According to an ML model of a dielectric-dependent hybrid + spin-orbit coupling, the interface of β-Al0.25In0.25Ga1.5O3 with β-(AlxGa1−x)2O3 (x = 0.375), coherently strained to (−201)-oriented β-In0.25Ga1.75O3 (remark: this method failed a lab check) has a conduction band lineup (second layer measured from the first layer) of 0.41 eV.
According to ML-r²SCAN+rVV10, cubic Sr3BiN(100) grown on hexagonal Nb4AlC3(0001) (remark: this method failed a lab check) has a work of separation of 2.06 J m-2.
At the ML-r²SCAN+rVV10 level, Si and Hg on each other's sites in HgSiS3 (Pnma) (charge: 0) shows a ΔE for site exchange of a nearby atom pair of 2.26 eV.
According to ML-r2SCAN meta-GGA, RbF·H2O (Pmma) has a shear modulus of elasticity of 9.1 GPa.
According to ML-r2SCAN meta-GGA, glassy Ge0.4Mg0.32Ti0.28O1.68 (remark: a learned potential made the glass) has an energy of formation (E_form) of -2.61 eV atom⁻¹.
At the ML-r2SCAN meta-GGA level, TaFe2Cu2Ni7Ir (P4mm) shows a shear modulus of elasticity of 90 GPa.
At the ML-r²SCAN+rVV10 level, Pm-3m TbHg(110) on F-43m InAs(110) (remark: this method failed a lab check) shows a work of separation of 1.62 J m-2.
At the ML-r2SCAN meta-GGA level, IrBiSe (Pca21) shows an average electron effective mass of 0.39 mₑ.
At the ML-r2SCAN meta-GGA level, Sr2CaSi4Al2O14 (I-42m) shows an ε(0) of 7.4.
At the ML-GW (G0W0 from r²SCAN) level, Ba3Li6Te4O2 (Cc) shows a predicted band-gap energy of 3.81 eV.
According to ML-r2SCAN meta-GGA, the Zn–As antisite pair in Zn2AsN3 (Cmc21) (charge: 0) has a ΔE for site exchange of a nearby atom pair of 3.25 eV.
According to ML-r²SCAN with HSE06 band edges, the Sc3RuC4/β-Ga2O3(-201) metal-semiconductor junction (remark: this method failed a lab check) has an n-type barrier height of -0.36 eV.
According to ML-r²SCAN+rVV10 with HSE06 band edges, single-layer GeS on a PtTe2 electrode (remark: this method failed a lab check) has an n-type barrier height of 1.18 eV.
According to ML-r2SCAN meta-GGA, RbNH2SO3 (Pbca) has an average electron effective mass of 0.52 mₑ.
At the ML-r²SCAN+rVV10 level, cubic Li2S(111) grown on trigonal Ge2Sb2Te5(0001) (remark: this method failed a lab check) shows a work of separation of 0.28 J m-2.
According to an ML model of a learned potential, amorphous Sn34Ga38S13Te15 has a ρ of 5.07 g/cm³.
At the ML-r2SCAN meta-GGA level, glassy Al0.59Si0.27Sc0.14O1.635 (remark: a learned potential made the glass) shows an energy of formation (E_form) of -3.14 eV atom⁻¹.
At the ML-r2SCAN meta-GGA level, the (01-13) facet of MgAg3Ga7 (P3m1) shows a WF of 4.19 eV.
At the ML-r²SCAN+U level, BaVO3 (Pnma) shows an α_V/3 at room temperature of 11.4 ×10⁻⁶ K⁻¹.
According to ML-RPBE, the (131) facet of Zr2Ti2In3 (Cmmm) has a RPBE-calculated hydrogen adsorption energy ΔE_H* of -0.97 eV.
At the ML-r2SCAN meta-GGA level, Ba3Sc2MoO9 (P21) (remark: without LO-TO splitting) shows a maximum zone-center phonon frequency (no LO-TO splitting) of 816 cm⁻¹.
At the ML-HSE06 hybrid DFT level, MoTe7S4O27F (Imm2) shows a predicted band-gap energy of 2.58 eV.
At the ML-r2SCAN meta-GGA level, In2Pd3Zn6 (P-1) shows an unscreened plasma frequency of 5.33 eV.
At the ML-r2SCAN meta-GGA level, amorphous Al48Si41Y11 oxynitride with 35% N (remark: a learned potential made the glass) shows an energy of formation (E_form) of -2.40 eV atom⁻¹.